Compound; Space group; Functional; Formation enthalpy [eV atom⁻¹]
BaInF5; R3m; ML-r²SCAN; -3.4